Estimates from a network trained on simulations for real and hypothetical materials (not calculations).

When La3Mg2BPN7 [I-42m] is calculated with ML-r²SCAN, the formation energy per atom is -1.29 eV per atom.

We ran ML-r²SCAN on LaTiCrB6 [Imm2] and found that its estimated bandgap energy is 0.00 eV.

When Lu3Si on amorphous HfSiO4 is calculated with ML-r²SCAN (remark: a learned potential made the glass), the rigid work of separation is 3.07 J m-2.

We ran ML-r2SCAN+rVV10 on glassy SiO2-MgO-B2O3 (molar ratio 44.4:44.4:11.1) (remark: a learned potential made the glass) and found that its formation energy is -2.90 eV per atom.

When PtCoAl5 [P4/mmm] is calculated with ML-r²SCAN, the Drude plasma energy ħΩ_p is 5.43 eV.

When TlPd2Se3 [P-3m1] is calculated with ML-r²SCAN, the shear modulus is 15.5 GPa.

When the amorphous Nb2Zr2O9–monolayer WS2 interface is calculated with ML-r2SCAN with hybrid band edges (remark: a learned potential made the glass; this method failed a lab check), the ΔE_c (Nb2Zr2O9 relative to WS2) is 0.42 eV.

When Ag(001) on V2C(110) (ζ-Fe2N structure) is calculated with ML-r2SCAN+rVV10 (remark: this method failed a lab check), the separation work is 2.57 J m-2.

We ran ML-r²SCAN on a-Co74Ni19W7 (remark: a learned potential made the glass) and found that its formation energy is 0.16 eV per atom.

We ran ML-r2SCAN with HSE06's shift on amorphous P68Zr25Y7 oxide (remark: a learned potential made the glass; this method failed a lab check) and found that its estimated band gap energy by the Tauc method is 5.92 eV.

When Rb3Mg12Bi3Sb2Pd4 [P-1] is calculated with ML-r2SCAN+rVV10, the estimated bandgap energy is 0.00 eV.

We ran ML-HSE on Rb2Cu(F2P2O7)2·2H2O [P-1] and found that its ε_inf is 2.15.

When a (0001)-oriented RbBaBr3 surface [R-3] is calculated with ML-r²SCAN, the ionisation energy is 6.65 eV.

When GdBiO4 [P21/c] is calculated with ML-HSE, the estimated bandgap energy is 2.27 eV.

When glassy Al2O3-SiO2-TiO2 (molar ratio 49.3:34.3:16.4) is calculated with ML-r²SCAN (remark: a learned potential made the glass), the formation energy is -3.08 eV per atom.

When Co5Ga4Al [P4/mmm] is calculated with ML-r²SCAN, the formation energy per atom is -0.24 eV per atom.